Machine-learning estimates, not calculations

Q: What does ML-estimated r2SCAN+rVV10 give for Ti₃InN(100)/NaI(100) (remark: this method failed a lab check: work of separation)?
A: The work of separation is 0.37 J/m^2.